Machine-learning estimates for real and hypothetical materials

Na2SrCeS4 (space group P2/m), neutral missing S atom (v_S), S-rich chemical potentials | ML-r2SCAN | energy of formation 2.91 eV
Hg2MnGa (space group Fm-3m), neutral missing Mn atom (v_Mn), Mn-rich chemical potentials | ML-r2SCAN | energy of formation 0.00 eV
ZrPd7 (space group R-3m), neutral missing Pd atom (v_Pd), Pd-rich chemical potentials | ML-r2SCAN | energy of formation 1.16 eV
NaLaCuWO6 (space group P21), neutral missing Cu atom (v_Cu), Cu-rich chemical potentials | ML-r²SCAN+U | energy of formation 2.79 eV
AgMg6AlSn8(BO3)16 (space group R-3), neutral O vacancy, O-rich | ML-r2SCAN | energy of formation 4.61 eV
ScCo4BN2 (space group Pmma), neutral N vacancy, N-rich | ML-r2SCAN | energy of formation 1.29 eV
WMn2B4 (space group P-1), neutral missing W atom (v_W), W-rich chemical potentials | ML-r2SCAN | energy of formation 1.51 eV
Co (cobalt) (space group P4132), neutral Co vacancy (v_Co), Co-rich chemical potentials | ML-r2SCAN | energy of formation 1.57 eV